Machine-learning estimates, not calculations

Fm-3m TiN(100) on Pnma Ir2Si(001) by ML-predicted r²SCAN+rVV10 => work of separation 2.3 J/m²
P42/mnm RuO2(101) on P6/mmm LaZn5(0001) by ML-predicted r²SCAN+rVV10 => work of separation 2.8 J/m²
orthorhombic NiSi(001) covered by cubic SrTl(110) by ML-predicted r²SCAN+rVV10 => work of separation 2 J/m²
cubic Fe4N(100) covered by hexagonal Mg(10-11) by ML-predicted r²SCAN+rVV10 => work of separation 2.4 J/m²
chalcopyrite CaGeN2(110) covered by orthorhombic YF3(101) by ML-predicted r²SCAN+rVV10 => work of separation 0.9 J/m²
rock-salt CdO(100) covered by orthorhombic BaCl2(100) by ML-predicted r²SCAN+rVV10 => work of separation 0.4 J/m²
α-B6O(0001) covered by L12 NbIr3(111) by ML-predicted r²SCAN+rVV10 (remark: this method failed a lab check: work of separation) => work of separation 4.6 J/m²
tetragonal ZrAl3(101) covered by tetragonal Ti5Se4(100) by ML-predicted r²SCAN+rVV10 => work of separation 1.4 J/m²
tetragonal InGaAs2(100) [zincblende (110)] covered by monoclinic TaAs2(20-1) by ML-predicted r²SCAN+rVV10 (remark: this method failed a lab check: work of separation) => work of separation 1 J/m²
foordite SnNb2O6(100) covered by tetragonal Zr3GeO8(101) by ML-predicted r²SCAN+rVV10 => work of separation 1.2 J/m²
tetragonal RbAgO(110) covered by rhombohedral KDyS2(0001) by ML-predicted r²SCAN+rVV10 => work of separation 0.4 J/m²
cubic LiCl(100) covered by rock-salt LiI(110) by ML-predicted r²SCAN+rVV10 => work of separation 0.2 J/m²
rutile IrO2(100) covered by hexagonal Mo2GaC(10-10) by ML-predicted r²SCAN+rVV10 => work of separation 2.9 J/m²
half-Heusler LiZnN(110) covered by perovskite LaLuO3(001) by ML-predicted r²SCAN+rVV10 => work of separation 1.9 J/m²
I4/mmm TiGa3(001) on P63/mmc SrCuAs(10-10) by ML-predicted r²SCAN+rVV10 (remark: this method failed a lab check: work of separation) => work of separation 1.6 J/m²
cubic Ge(110) covered by tetragonal Zr3Si(110) by ML-predicted r²SCAN+rVV10 (remark: this method failed a lab check: work of separation) => work of separation 3.4 J/m²
orthorhombic YSi(001) covered by orthorhombic VB(010) by ML-predicted r²SCAN+rVV10 => work of separation 3.3 J/m²
Fm-3m TbAs(100) on Fm-3m LiI(110) by ML-predicted r²SCAN+rVV10 (remark: this method failed a lab check: work of separation) => work of separation 0.5 J/m²
Pm-3m TiIr3(100) on Pmmn RuB2(110) by ML-predicted r²SCAN+rVV10 => work of separation 5.3 J/m²
rhombohedral NaInSe2(11-20) covered by tetragonal MoSi2(001) by ML-predicted r²SCAN+rVV10 (remark: this method failed a lab check: work of separation) => work of separation 1.1 J/m²
P6/mmm YSi2(10-10) on P4132 Ta3Al2C(110) by ML-predicted r²SCAN+rVV10 => work of separation 3.3 J/m²
Pm-3m AuZn(111) on P63/mcm Ta5N6(0001) by ML-predicted r²SCAN+rVV10 => work of separation 2.4 J/m²
orthorhombic La3TaO7(100) covered by cubic Nb3Pt(110) by ML-predicted r²SCAN+rVV10 (remark: this method failed a lab check: work of separation) => work of separation 2.5 J/m²
P63/mmc Ti3SiC2(10-12) on P42/mnm IrO2(110) by ML-predicted r²SCAN+rVV10 => work of separation 3.4 J/m²